ML estimates for known or invented materials (not simulated directly).

ML-DFT-r2SCAN run on Y4ThN5(31-2) surface (C2/m) finished: workfunction = 1.66 eV
ML-DFT-r2SCAN run on Fe4Ni15Al(112) surface (P4/mmm) finished: meta-GGA (r2SCAN) adsorption energy for *C = 2.30 eV